Machine-learning estimates, not calculations

## m-ZrO2, nearest-neighbor pair of substitutional phosphorus on the zirconium sublattice and gallium at a zirconium site
ML-predicted HSE06 results
energy released by the reaction Ga_Zr(-1) + P_Zr(+1) → Ga_Zr–P_Zr(0): 0.74 eV